Machine-learning estimates, not calculations

Calculations on the 1NN complex of As occupying one N site with the O_i defect in wurtzite GaN with ML-HSE06 yield a fixed-charge binding energy (q = +3) of 1.16 eV.